Surrogate-model predictions

* Pm3̄m TiTc(111) on top of Fd3̄m LuRh₂(111): ML-r²SCAN+rVV10 interfacial work of separation 4.5 J/m2
* Pnma Cr3C(010) on Fm-3m K2Se(110): ML-r²SCAN+rVV10 (remark: this method failed a lab check: work of separation) interfacial work of separation 1.2 J/m2
* Fm3̄m ZrN(100) on top of Fm3̄m ThP(100): ML-r²SCAN+rVV10 interfacial work of separation 1.2 J/m2
* Fm-3m HgF2(110) on F-43m BeTe(110): ML-r²SCAN+rVV10 interfacial work of separation 2.9 J/m2
* Fm3̄m Mg₂Sn(111) on top of C2/m As₂Te₃(001): ML-r²SCAN+rVV10 interfacial work of separation 0.6 J/m2
* I4/mcm Nb₅Ge₃(110) on top of Pm3̄m LuPd(110): ML-r²SCAN+rVV10 interfacial work of separation 2.8 J/m2
* R3̄m GeSb₂Te₄(0001) on top of Fdd2 Ag₂O₃(010): ML-r²SCAN+rVV10 interfacial work of separation 1.8 J/m2
* I4₁md NbAs(001) on top of I4/mmm NbGa₃(112): ML-r²SCAN+rVV10 interfacial work of separation 3.9 J/m2
* P63/mmc Mg(10-10) on P63/mmc Re(0001): ML-r²SCAN+rVV10 interfacial work of separation 2.8 J/m2
* P6₃/mmc Pt₂Si₃(0001) on top of Fm3̄m RbF(100): ML-r²SCAN+rVV10 (remark: this method failed a lab check: work of separation) interfacial work of separation 0.6 J/m2
* Fm-3m TaN(100) on P63/mmc Zr2N2S(0001): ML-r²SCAN+rVV10 (remark: this method failed a lab check: work of separation) interfacial work of separation 2.4 J/m2
* Fm-3m PtSn2(111) on P21/m Zn3Mo2O9(001): ML-r²SCAN+rVV10 (remark: this method failed a lab check: work of separation) interfacial work of separation 0.5 J/m2
* R3̄m Pt₃Te₄(0001) on top of I4/mmm HfH₂(101): ML-r²SCAN+rVV10 interfacial work of separation 1.1 J/m2
* R3̄m Bi₂Te₂Se(0001) on top of Fd3̄m MgAl₂O₄(111): ML-r²SCAN+rVV10 interfacial work of separation 0.9 J/m2
* P2₁/c Pt₅Se₄(001) on top of P6₄22 TaSi₂(101̄0): ML-r²SCAN+rVV10 interfacial work of separation 2.6 J/m2
* P4/nmm LaCuOSe(100) on top of I4̄2d CuInSe₂(110): ML-r²SCAN+rVV10 interfacial work of separation 0.5 J/m2
* C2/m NbTe₂(201̄) on top of Fm3̄m K₂Se(111): ML-r²SCAN+rVV10 (remark: this method failed a lab check: work of separation) interfacial work of separation 0.3 J/m2
* Pm-3m TiRu(100) on Cmcm Hf3AlN(001): ML-r²SCAN+rVV10 interfacial work of separation 5.3 J/m2
* Pm-3m PrHg(111) on P6/mmm CoSn(20-21): ML-r²SCAN+rVV10 interfacial work of separation 2.4 J/m2
* Fm3̄m Cs₂PtCl₆(100) on top of P3̄m1 Tm₂O₂S(011̄1): ML-r²SCAN+rVV10 interfacial work of separation 0.2 J/m2
* interface between La(001) and baddeleyite-type HfO₂(111): ML-r²SCAN+rVV10 (remark: this method failed a lab check: a work of adhesion's change between two substrates) interfacial work of separation 1.4 J/m2
* Fm-3m LaTe(100) on P6/mmm SrPd5(10-10): ML-r²SCAN+rVV10 interfacial work of separation 2.7 J/m2
* Al3Sc(111) on O-ended PtCoO2(0001) (delafossite structure): ML-r²SCAN+rVV10 (remark: this method has passed no lab check, and failed one on pairs that react) interfacial work of separation 4.3 J/m2
* Pt3Sn(111) on BaSO4(100) (baryte structure): ML-r²SCAN+rVV10 (remark: this method failed a lab check: a work of adhesion's change between two substrates) interfacial work of separation 0.5 J/m2
* interface between Pt₃Sn(111) and corundum-type Ga₂O₃(112̄0): ML-r²SCAN+rVV10 (remark: this method failed a lab check: a work of adhesion's change between two substrates) interfacial work of separation 1.3 J/m2
* Fm3̄m InTe(100) on top of P6₃/mmc WSe₂(0001): ML-r²SCAN+rVV10 (remark: this method failed a lab check: work of separation) interfacial work of separation 0.3 J/m2
* Pm-3m TmAu(110) on Fm-3m Na2Te(111): ML-r²SCAN+rVV10 (remark: this method failed a lab check: work of separation) interfacial work of separation 0.6 J/m2
* Pnma NiSi(111) on top of Fd3̄m LaNi₂(110): ML-r²SCAN+rVV10 interfacial work of separation 3.6 J/m2
* Fm-3m Pd(111) on Imm2 Cu2GeTe3(121): ML-r²SCAN+rVV10 interfacial work of separation 2.3 J/m2
* Fd3̄m Ge(111) on top of R3̄m Sr₃P₂O₈(011̄2): ML-r²SCAN+rVV10 interfacial work of separation 0.7 J/m2
* Pm3̄m SrHg(111) on top of Pn3̄m SiC₂N₄(100): ML-r²SCAN+rVV10 (remark: this method failed a lab check: work of separation) interfacial work of separation 1.8 J/m2
* P6₃/mmc Co(0001) on top of I4/mmm TiAl₃(001): ML-r²SCAN+rVV10 interfacial work of separation 4.2 J/m2